Estimated by a model fitted to DFT

P42/mnm MnF2(110) on Fm-3m SrTe(100) was studied in surrogate r2SCAN+rVV10, where its work of separation W_sep equals 0.6 J m-2.
Within surrogate r2SCAN+rVV10, an orthorhombic RuGa2 (010)/monoclinic MgV2O6 (001) stack is found to have a work of separation W_sep of 0.7 J m-2.
R-3m LiPb(10-11) on R3m InSe(0001) was studied in surrogate r2SCAN+rVV10 (remark: this method failed a lab check: work of separation), where its work of separation W_sep equals 0.6 J m-2.
a tetragonal Sn (101)/orthorhombic Pt2Ge3 (201) stack was studied in surrogate r2SCAN+rVV10, where its work of separation W_sep equals 1.5 J m-2.
Within surrogate r2SCAN+rVV10, a CoAl (110)/RuO2 (110) stack (remark: this method has passed no lab check, and failed one on pairs that react) is found to have a work of separation W_sep of 3.1 J m-2.
Within surrogate r2SCAN+rVV10, a cubic V3Sb (100)/W (100) (Pm-3n) stack is found to have a work of separation W_sep of 5.8 J m-2.
a trigonal PbSb2O6 (11-20)/cubic LaAlO3 (110) stack was studied in surrogate r2SCAN+rVV10, where its work of separation W_sep equals 2.4 J m-2.
R-3m PdCoO2(0001) on Fm-3m PbS(111) was studied in surrogate r2SCAN+rVV10 (remark: this method failed a lab check: work of separation), where its work of separation W_sep equals 1.4 J m-2.
P63/mmc Ho(10-11) on P63/mmc Mg(0001) was studied in surrogate r2SCAN+rVV10, where its work of separation W_sep equals 1.8 J m-2.
a hexagonal MoC (10-10)/cubic HfRu (110) stack was studied in surrogate r2SCAN+rVV10, where its work of separation W_sep equals 5.1 J m-2.
P63/mmc Mg(10-10) on Cmce FeSi2(110) was studied in surrogate r2SCAN+rVV10 (remark: this method failed a lab check: work of separation), where its work of separation W_sep equals 2 J m-2.
a cubic YPt3 (100)/orthorhombic Ta3S2 (010) stack was studied in surrogate r2SCAN+rVV10, where its work of separation W_sep equals 1.4 J m-2.